# Output of a DFT surrogate for possibly hypothetical materials (not calculations)

## lead sesquioxide in R-3, No. 148
ML-r²SCAN with spin–orbit coupling results
spin-orbit-induced spin splitting in the conduction band: 0 meV

## SrZnCl4 in Pnna
ML-r²SCAN with spin–orbit coupling results
spin-orbit-induced spin splitting in the conduction band: 0 meV

## Be3VCdInSe6 in P-1, No. 2
ML-r²SCAN with spin–orbit coupling results
spin-orbit-induced spin splitting in the conduction band: 0 meV

## potassium copper thorium telluride KCuThTe3 in Cmcm, No. 63
ML-r²SCAN with spin–orbit coupling results
spin-orbit-induced spin splitting in the conduction band: 0 meV

## C21H16O2S in P1
ML-r²SCAN with spin–orbit coupling results
spin-orbit-induced spin splitting in the conduction band: 0 meV

## gallium ruthenium oxide Ga2RuO7 in P-1, No. 2
ML-r²SCAN with spin–orbit coupling results
spin-orbit-induced spin splitting in the conduction band: 0 meV

## scandium aluminum oxide Sc2Al2O7 in Cm, No. 8
ML-r²SCAN with spin–orbit coupling results
spin-orbit-induced spin splitting in the conduction band: 0 meV

## B18H28N2O2 in P-1, No. 2
ML-r²SCAN with spin–orbit coupling results
spin-orbit-induced spin splitting in the conduction band: 0 meV